| Compound | Functional | Remark | Work of separation [J/m²] |
|---|---|---|---|
| wurtz-stannite Cu2ZnSiS4(010) grown on orthorhombic Ti3B4(001) | ML-r²SCAN+rVV10 | this method failed a lab check | 2.11 |
| α-Ti3SiC2(0001) grown on orthorhombic FeAl3Si2(001), fit 2 | ML-r²SCAN+rVV10 | this method failed a lab check | 4.04 |
| hexagonal Ti(0001) grown on scheelite-type CaZnF4(101) | ML-r²SCAN+rVV10 | this method failed a lab check | 2.47 |
| orthorhombic Ag3Sn(100) grown on scheelite-type ZrGeO4(001) | ML-r²SCAN+rVV10 | this method failed a lab check | 0.55 |
| Pm-3m LaPd3(111) on Cmcm YSi(010), fit 3 | ML-r²SCAN+rVV10 | this method failed a lab check | 2.26 |
| cubic BaMoO3(110) grown on ferroelectric orthorhombic ZrO2(100) | ML-r²SCAN+rVV10 | this method failed a lab check | 2.31 |
| cubic Rb2Se(111) grown on ε-ZnO2H2(001) | ML-r²SCAN+rVV10 | this method failed a lab check | 0.64 |
| η′-Cu6Sn5(100) grown on cubic InP(100) | ML-r²SCAN+rVV10 | this method failed a lab check | 1.66 |
| tetragonal CrO2(101) grown on β-WP2(010) | ML-r²SCAN+rVV10 | this method failed a lab check | 1.59 |
| bcc V(100) grown on hexagonal MoSe2(0001) | ML-r²SCAN+rVV10 | this method failed a lab check | 1.68 |
| I4/mmm Pt2Si(112) on F-43m SiGe(110) | ML-r²SCAN+rVV10 | this method failed a lab check | 2.74 |
| tetragonal Ba4Sb2O(001) grown on rhombohedral AgInO2(01-12) | ML-r²SCAN+rVV10 | this method failed a lab check | 1.02 |
| tetragonal Ba2CaWO6(110) grown on rhombohedral KNdTe2(0001) | ML-r²SCAN+rVV10 | this method failed a lab check | 0.74 |
| tetragonal TiGa3(001) grown on orthorhombic ScGe(010) | ML-r²SCAN+rVV10 | this method failed a lab check | 2.34 |
| orthorhombic LaOS(201) grown on orthorhombic SrZnO2(001), fit 3 | ML-r²SCAN+rVV10 | this method failed a lab check | 1.34 |
| fcc Pd(111) grown on cubic SrMg(100) | ML-r²SCAN+rVV10 | this method failed a lab check | 3.35 |
| Ruddlesden-Popper Ca3Ti2O7(100) grown on orthorhombic Bi2SiO5(100) | ML-r²SCAN+rVV10 | this method failed a lab check | 1.75 |
| hexagonal Mg(10-11) grown on MoSi2-type TaNi2(112), fit 3 | ML-r²SCAN+rVV10 | this method failed a lab check | 3.18 |
| zinc-blende ZnTe(110) grown on rock-salt KF(100) | ML-r²SCAN+rVV10 | this method failed a lab check | 0.15 |
| cubic Fe(110) grown on hexagonal ZrB2(0001) | ML-r²SCAN+rVV10 | this method failed a lab check | 5.39 |
| Fm-3m RbF(100) on F-43m ZnTe(100) | ML-r²SCAN+rVV10 | this method failed a lab check | 0.42 |
| F-43m InSb(100) on P21/c Ag2SiS3(001), fit 2 | ML-r²SCAN+rVV10 | this method failed a lab check | 0.62 |
| trigonal TiSe2(0001) grown on cubic AuZn(111), fit 3 | ML-r²SCAN+rVV10 | this method failed a lab check | 0.91 |
| rhombohedral AlF3(10-14) grown on α-BiTaO4(010) | ML-r²SCAN+rVV10 | this method failed a lab check | 0.34 |